Learned estimates of DFT results:

Formula	Symmetry	Theory	Elastic constant (C44) [GPa]
Na2OF3	P-1, triclinic	ML-r2SCAN+rVV10	15.3
Sn3Ag3Co12Ga10	C2/m, monoclinic	ML-DFT-r2SCAN	51.1
Al2PtMn3Sc3	P-62m, hexagonal	ML-DFT-r2SCAN	73.7
AuPdRhY	Pmmm, orthorhombic	ML-DFT-r2SCAN	75.2
HfCaBa4Ge2As6	P-4m2, tetragonal	ML-r2SCAN+rVV10	17.0
P4O6Se4	I-4c2, tetragonal	ML-r2SCAN+rVV10	6.3
Sn6Zn7Sc3Y6	P1, triclinic	ML-DFT-r2SCAN	53.6
Zn2CaCs2Se4	C2/c, monoclinic	ML-DFT-r2SCAN	15.3
Y6GeTe3S2	C2/m	ML-r2SCAN+rVV10	66.9
YLaC	C2/m, monoclinic	ML-DFT-r2SCAN	20.1
ordered Mg0.5Cd0.25Hg0.25GeP2	R3, rhombohedral	ML-r2SCAN+rVV10	40.0
Ba3Sr2Sn3Se8	P-1	ML-DFT-r2SCAN	20.0
YO2P	I41/amd, tetragonal	ML-DFT-r2SCAN	29.5
Ti4GeSi	P4/mcc	ML-DFT-r2SCAN	123.5
Zr11Cu4	Fm-3m	ML-DFT-r2SCAN	35.7
O2RhF5	P1, triclinic	ML-r2SCAN+rVV10	10.2
Ca5GeSe6	C2/m	ML-r2SCAN+rVV10	44.3
Ga4K4In3	I-43m, cubic	ML-DFT-r2SCAN	16.3
Al2InAu8	Imma, orthorhombic	ML-DFT-r2SCAN	29.4
C2F16N4O18As2U2	P-1, triclinic	ML-r2SCAN+rVV10	7.7
strontium pyroniobate	C2/m, monoclinic	ML-DFT-r2SCAN	24.3
shandite-type Pb2Pd3Se2	-	ML-DFT-r2SCAN	21.3
CuCaGe4O10	P4/ncc, tetragonal	ML-DFT-r2SCAN	28.0
Pb3La5C	P2/m, monoclinic	ML-DFT-r2SCAN	25.8
Zr9MgO20	P1	ML-r2SCAN+U	79.3
Fe4PdHf2Si4	Immm, orthorhombic	ML-DFT-r2SCAN	97.7
BeLi2SeO	F-43m, cubic	ML-DFT-r2SCAN	72.5
Zr5InSb2	I4/mcm	ML-DFT-r2SCAN	52.4
La2GeBi6	C2/m	ML-r2SCAN+rVV10	25.6
Zn2BeO3	Cc, monoclinic	ML-DFT-r2SCAN	80.3
Au3PdMg2	P4mm, tetragonal	ML-DFT-r2SCAN	53.7
Pt3Mg2Ca	P6/mmm, hexagonal	ML-DFT-r2SCAN	47.1